Estimated by a model fitted to DFT

Compound & Method & Remark & Work of separation W$_{sep}$ [J/m^2] \\
\hline
film of HoRh(111) (Pm-3m) on BaTiO$_3$(100) (P4mm) & estimated r²SCAN+rVV10 & this method failed a lab check: work of separation & 2.58 \\